Predictions of a model fitted to DFT (not calculations)

Within ML-DFT-r2SCAN, MgSc2S4 (Immm) is found to have an elastic constant C$_{66}$ of 34.2 GPa. N$_5$ScY$_4$ (No. 123) was studied in ML-DFT-r2SCAN, where its elastic constant C$_{66}$ equals 132.0 GPa.